Surrogate-model predictions for materials that may not exist (not calculations)

[ML-r2SCAN] crystalline RuRh/a-HfSiO4 stack, interfacial oxygen 7 nm⁻² (remark: a learned potential made the glass; this method failed a lab check): Φm,eff = 6.2 eV
[an ML model of the study of adsorption in HSE06 (starting from r2SCAN+rVV10's structures)] chalcopyrite MgGeAs2(110) surface: DFT-HSE06 adsorption energy of atomic carbon = 3.9 eV